These notes report only estimates from a machine-learned model of what the named methods would give, not calculations or measurements. Some random noise has been added.

Based on ML-estimated r2SCAN, the dopant segregation energy (best interface site relative to the semiconductor interior, negative if the interface is preferred) for Bi on a host lattice site located at the Si(001)/amorphous Sn0.6Zn0.4O1.6 boundary (remark: an idealized interface; a learned potential made the glass) is estimated at -1.61 eV.
For the defect in silicon made by adding an interstitial Fe atom to a cluster of four Be substituted next to a vacancy (remark: all defects neutral), the binding energy of the added interstitial at the ML-estimated HSE06 level of theory is 2.0 eV.
If ML-estimated r2SCAN is used for a layer of Na(110) on a substrate of litharge-type SnO(001) with 7.0 atoms of Al per square nanometre sandwiched between them (remark: not checked against measurements), the resulting separation energy per unit area (after relaxation, impurity kept on the side that minimizes the energy) is about 0.1 J/m2.
As for SiGe containing N at a site normally held by Ge and interstitial Li as nearest neighbours, the pair binding energy (neutral charge states, negative if unbound) with ML-estimated HSE06 comes out at about 0.9 eV.
Turning to Ni5Ga3 (relaxed from COD 1523251) on Si(001) with one Sn atom in place of a host Si atom at the interface (remark: an idealized interface), the ML-estimated r2SCAN interfacial dopant segregation energy amounts to -0.32 eV.
Turning to a film of Mo(110) on TiO2-ended SrTiO3(001) (cubic perovskite structure) with 4.9 atoms/nm² of C at the interface (remark: this method failed a lab check: a work of adhesion's change between two substrates), the ML-estimated r2SCAN+rVV10 interfacial work of separation (both surfaces relaxed, impurity retained by the one that binds it more strongly) amounts to 1.64 J/m2.
For the Sn_Si substitutional defect at the buried interface of Ag3Sb (relaxed from COD 1510041)-covered Si(111) (remark: an idealized interface), the ML-estimated r2SCAN bulk-to-interface segregation energy is -0.5 eV.
If you need the energy of segregation (dopant at the optimal interface site minus dopant in the semiconductor) for Ti at an interstitial site at the Si(001) face beneath a layer of amorphous Ta0.9Nb0.1O2.5 (remark: an idealized interface; a learned potential made the glass), ML-estimated r2SCAN gives -1.4 eV.
[ML-estimated HSE06] The defect-defect binding energy for an interstitial Ni atom with a single Fe interstitial as its nearest neighbour in silicon (remark: all defects neutral) is 0.9 eV.
The ML-estimated r2SCAN solute segregation energy (energy with the dopant at its preferred interface site less that with it in the semiconductor) for Te occupying one Si site where amorphous TaYO4 meets Si(001) (remark: an idealized interface; a learned potential made the glass) is -1.7 eV.
Within the ML-estimated r2SCAN approximation, the relaxed interfacial work of separation for an interface holding Cl at a dose of 5.8e14 cm^-2 between Ni(111) and rutile-type SnO2(100) (remark: not checked against measurements) takes the value about 0.1 J/m2.
Evaluating the relaxed work of adhesion for a film of Ga(010) on NiSi2(110) (fluorite structure) with 10.8 atoms/nm² of C at the interface (remark: this method has passed no lab check, and failed one on pairs that react) with ML-estimated r2SCAN+rVV10 gives about 1.2 J/m2.
For reference, the ML-estimated r2SCAN interfacial dopant segregation energy for amorphous In0.9P0.1O1.6 on Si(001) with a single N atom replacing Si at the interface (remark: an idealized interface; a learned potential made the glass) is -2.10 eV.
ML-estimated HSE06 puts the binding energy (separated minus paired, all defects neutral) for W occupying one Si site directly beside interstitial W in SiGe, ordered as zinc blende (the real alloy is random) at 2.20 eV.
In the ML-estimated HSE06 description of the Ru_i defect bound to the vacancy-dopant cluster Bi4V in germanium, the trapping energy (energy released when the neutral cluster binds one more neutral interstitial) is about 0.73 eV.
The table lists the ML-estimated HSE06 pair binding strength (energy by which the neutral pair lies below its separate neutral constituents) for wurtzite GaN with the Ca-on-Ga substitution sitting right next to Zr at a site normally held by Ga as 2.98 eV.
